ML estimates for materials that may not exist (not simulated directly).

Crystal & Symmetry & Method & Remark & Predicted lowest direct energy gap with spin–orbit effects [eV] \\
\hline
tetragonal KTlBr4 & No. 88 & ML-r2SCAN+rVV10 & - & 2.02 \\
triclinic Na2LaDyP4S12 & No. 2 & ML-HSE06 & 4f levels left out & 3.67 \\
NaLiGe2Cl6 & R3 & ML-r2SCAN+rVV10 & - & 3.98 \\
tetragonal Sr5Nb6O20 & No. 115 & ML-HSE06 & - & 3.31 \\
tetragonal Li8N2O & No. 109 & ML-r2SCAN & - & 2.44 \\
monoclinic ZrSn(PO4)2 & No. 12 & ML-HSE06 & - & 4.95 \\
monoclinic Al3AsS3 & No. 8 & ML-r2SCAN+rVV10 & - & 1.96 \\
Li3BiCe2S6 & C2/m & ML-HSE06 & - & 2.37 \\